Estimates from a network trained on simulations for known or invented materials

AsCa6Sb3 (P21/c) by ML-r2SCAN + SOC → conduction spin splitting 0.0 meV
AlCu2InO4 (P-3m1), oxygen self-interstitial, in the growth that favours it most by ML-r2SCAN with HSE06 band edges (remark: further charges may be stable) → formation energy with Fermi level at valence band top (charge +1) 0.45 eV
glassy 50TiO2·50SiO2 by ML-r2SCAN+rVV10 (remark: a learned potential made the glass) → mean bond length 1.759 Å
B2CaO6Pt (R-3) by ML-r²SCAN → hole polaron binding 204 meV